Machine-learning estimates, not calculations

formula  symmetry  case  method  remark  result
diamond-cubic Ge  Fd-3m  O on Ge's site next to Sn on Ge's site  estimated DFT-HSE06  shallow levels aren't counted  (+/0) charge transition level above the VBM 0.28 eV
wurtzite GaN  P63mc  interstitial H next to interstitial Li  estimated DFT-HSE06  shallow levels aren't counted  (2+/0) charge transition level above the VBM 2.21 eV